At the ML-r2SCAN+rVV10 level, bilayer RhNiTe4 (remark: this method failed a lab check) shows an energy per unit area required to separate the layers of 0.74 J/m².
At the ML-r2SCAN+rVV10 level, bilayer LaMoS4 (remark: this method failed a lab check) shows an energy per unit area required to separate the layers of 0.33 J/m².